ML estimates (not first-principles results)

We ran ML-r2SCAN on Li3HgCaO(110) (Cmcm) and found that its surface energy σ is 0.6 J m⁻².
We ran ML-r2SCAN with HSE06's shift on non-crystalline 65.8SrO·30.9Al2O3·3.4La2O3 (remark: a learned potential made the glass; this method failed a lab check) and found that its predicted optical band gap (Tauc) is 5.0 eV.